# Predictions of a model fitted to DFT

1. crystalline Re3NbC4/a-HfO2 stack: ML-r2SCAN (remark: a learned potential made the glass; this method failed a lab check) effective metal work function 4.26 eV
2. Ir3Pt on amorphous Al2O3: ML-r2SCAN (remark: a learned potential made the glass; this method failed a lab check) effective metal work function 5.16 eV